# A fitted model's guesses (not calculations)

formula  space group  system  theory  result
TlInBi$_{2}$Cl$_{12}$  P2$_{1}$/c  -  ML-r²SCAN  estimated minimum vertical gap between the valence and conduction bands 2.3 eV
Na$_{2}$HAt  P4/nmm  -  ML-r2SCAN + SOC  valence-band spin-splitting constant 0.000 eV Å
BaYAgSe$_{2}$S  Cmcm  for T = 300 K  ML-r2SCAN+rVV10  polycrystalline lattice thermal conductivity (100 nm grain size) 1.6 W/m·K
CoPt6In  P4/mmm  -  ML-r²SCAN  DOS at E$_{F}$ with SOC 0.8 per eV per atom